## Zn-Ag compound ZnAg$_{12}$ (I4/mmm)
ML-DFT (r2SCAN) results
interband ε2 (3 eV): 2.03

## calcium scandium gallium telluride Ca$_{2}$ScGaTe$_{5}$ (Cmc2$_{1}$)
ML-r²SCAN+rVV10 results
electron density of states mass: 0.48 m_e